Estimates, from a fitted model

Columns: ML-estimated formation energy [eV/atom]; ML-estimated volume per atom [Å³/atom]
Th$_{5}$In$_{3}$ -0.38, 30
ThGa2O4F2 -3.14, 12.2
K3Rb2Ce3ThF18 -3.93, 16.6
ThNiO$_{3}$ -2.93, 11.9
V$_{0.2}$U$_{0.8}$O$_{2}$ -3.53, 13.2
Rb$_{2}$NaNpCl$_{6}$ -2.29, 31
Th$_{0.14}$Ce$_{0.86}$O$_{2}$ -3.86, 13.5
Th2(SO4)3 -2.52, 14.2
Sn$_{0.01}$UGe$_{0.99}$ -0.51, 23
Np$_{2}$O$_{3}$ -3.44, 14.8
UAlNi$_{2}$ -0.40, 15.7
U0.19Ti2.81O6 -3.29, 10.9
ThRuO$_{4}$ -2.66, 12.6
plutonium disulfide -1.86, 21
Li$_{4}$PuO$_{5}$ -2.55, 10.0
Pu2Ti -0.17, 21
Li$_{3}$Np 0.05, 22
Rb$_{2}$PuAgI$_{6}$ -1.35, 43
ThErSe -1.34, 26
U5Nb3 -0.03, 21
PuSe2 -1.62, 23
americium(II) bromide -2.00, 32
Th$_{5}$Si$_{3}$ -0.72, 26
ClOS2U3 -2.19, 21
PuTa$_{6}$Cd$_{3}$Te$_{3}$S$_{12}$ -1.02, 22
NpSi2 -0.46, 18.5
SmThS -1.52, 26
U$_{3}$Y$_{5}$ 0.02, 29
Th$_{5}$Ge$_{3}$ -0.77, 27
uranium dialuminide -0.31, 19.9
Th$_{0.06}$Ho$_{0.94}$ (P6$_{3}$/mmc, No. 194) -0.08, 31